Estimated by a model fitted to DFT

[ML-predicted r2SCAN+rVV10] Pa-3 CuS2(110) on Fm-3m Co2FeAl(110): work of separation = 2.8 J m-2
[ML-predicted r2SCAN+rVV10] MoO₂ (010) [P2₁/c] deposited on MgAl₂O₄ (111) [Fd3̄m] (remark: this method failed a lab check: work of separation): work of separation = 1.6 J m-2
[ML-predicted r2SCAN+rVV10] Fe₃Si (110) [Fm3̄m] deposited on Cu₂ZnGeSe₄ (101) [I4̄2m] (remark: this method failed a lab check: work of separation): work of separation = 2.1 J m-2
[ML-predicted r2SCAN+rVV10] I4/mcm Hf2Si(001) on P63/mmc Zr(0001): work of separation = 4 J m-2
[ML-predicted r2SCAN+rVV10] Sb (0001) [R3̄m] deposited on WN (0001) [P6̄m2]: work of separation = 1.9 J m-2
[ML-predicted r2SCAN+rVV10] CaPtF₆ (011̄2) [R3̄] deposited on BaMg₂Bi₂ (0001) [P3̄m1]: work of separation = 1.1 J m-2
[ML-predicted r2SCAN+rVV10] P63mc CdS(10-10) on I4/mmm Ba2ZnN2(101): work of separation = 1.2 J m-2
[ML-predicted r2SCAN+rVV10] Zr₂Ni (211) [I4/mcm] deposited on MgSb₂O₆ (100) [P4₂/mnm] (remark: this method failed a lab check: work of separation): work of separation = 4.8 J m-2
[ML-predicted r2SCAN+rVV10] Fm-3m LaMg3(110) on P63/mmc Nb2GaC(0001): work of separation = 2.9 J m-2
[ML-predicted r2SCAN+rVV10] Pnnm RuAs2(010) on Pnma TcP3(100): work of separation = 2.4 J m-2
[ML-predicted r2SCAN+rVV10] RbN₃ (001) [I4/mcm] deposited on HgCdTe₂ (001) [P4̄m2] [zincblende (100)]: work of separation = 0.3 J m-2
[ML-predicted r2SCAN+rVV10] NiSi₂ (111) [Fm3̄m] deposited on Ni (100) [Fm3̄m]: work of separation = 3.9 J m-2